Estimates, from a fitted model

For each compound: ML-estimated S-wave velocity [m/s]; ML-estimated shear modulus [GPa]; ML-estimated formation energy [eV/atom]; ML-estimated atomic volume Ω [Å³/atom]
Cd$_2$CO$_4$ = 2205 28.6 -1.52 12.18
Ho$_6$FeGe$_2$ = 2241 37.7 -0.58 24.6
Y$_5$VN$_6$ = 4435 110 -1.75 13.68
MgCo6P3.92Sb0.08 = 3692 91 -0.60 11.71
Mn5Si0.7P0.3Al2 = 3723 81 -0.33 12.86